Estimates, from a fitted model

# ML-estimated refractive index; ML-estimated Young modulus [GPa]; ML-estimated fundamental gap [electron volts]
Sb0.8Bi0.2OI: 2.68 38.9 1.92
SrCa2P2H4O10: 1.63 88 7.24
K2CaSiO4: 1.60 72 5.47
Na6S2IO8F (space group Fm-3m, #225): 1.50 43.3 5.81
Fe2SeF4: 1.74 64 2.85
Pd2SeO5: 2.21 54 1.77
Cl6PdTl2: 2.21 20.0 1.80
Rb0.9Cs0.1V3O8: 2.14 71 2.12